Surrogate-model predictions

| Compound | Case | Functional | Result |
|---|---|---|---|
| quartz-type GeO2 | vacancy-mediated N_O (V_O partner), q = +3 | ML-predicted HSE06 | migration energy 2.63 eV |
| zinc-blende AlAs | 0 state of Ta(i) | surrogate r2SCAN | migration barrier 1.81 eV |